formula & space group & method & plasma frequency ω_p [eV] \\
\hline
Ru4Ta11 & P4_2/mnm & ML-r²SCAN & 2.62 \\
SnPt2Sb & Pmma & ML-r²SCAN & 6.11 \\